Estimates, from a fitted model

ML-estimated formation enthalpy per atom [eV/atom]
tetragonal sodium palladium fluoride (Na₃PdF₅) [P4/mbm]: -2.5
rhombohedral GePbF₆ [R3̄m]: -2.6
Mg4GeC3N8: -0.70
Ca₄H₁₂Ru₃: -0.53
Mg(GaH₄)₂: 0.00
intermetallic Zr₆Sc₅: -0.12
TbH3: -0.63
La0.8Nd0.2CoO2.992: -2.6
strontium zirconium oxide (Sr₂ZrO₄): -3.5
yttrium zinc phosphide (YZn₉P₇): -0.52
Ba₂SiS₃F₂: -2.7
sodium aluminum sulfide (NaAlS₂): -1.5
Cs2LiSbCl6 [Fm-3m]: -1.7
intermetallic AgSnFe: 0.06
AsSCl₃: -0.54
intermetallic CeMn₅: -0.13